Estimates, from a fitted model

# ML-estimated Debye temperature [K]; ML-estimated thermal conductivity [W/(cm K)]; ML-estimated formation enthalpy [eV/atom]; ML-estimated polycrystalline shear modulus [gigapascals]; ML-estimated bulk modulus [GPa]
Ca3CuPtO6, 403 0.0193 -2.2 55 121
CdAgP, 234 0.0164 -0.11 30.3 79
EuMg2Si2, 370 0.0381 -0.47 41.3 53
Ga0.9Al0.1N [P63mc, #186], 637 0.311 -0.8 113 200
S4Te3Yb4, 191 0.0162 -1.7 21.5 55
K4TiO4, 303 0.0148 -2.3 14.8 39.0
Zr0.95Cs0.05As1.58Se0.39 [P4/nmm, #129], 326 0.054 -1.1 57 105
Mn5Si6, 677 0.093 -0.31 109 164
SrOs4P12, 504 0.072 -0.60 102 185
GaCo2Cl, 286 0.069 -0.48 34.4 72
Hf0.5Nb0.5, 164 0.183 -0.07 27.6 127
BaFeCoAs2, 294 0.0247 -0.65 42.5 66
MoSeHg2, 131 0.0410 -0.17 17.1 49.3
Cs2SnF4, 155 0.0068 -2.7 8.2 17.4
RbIn0.8Ga0.2Se2, 159 0.0081 -1.1 10.9 21.2
Ni6Mo6B, 501 0.147 -0.16 122 285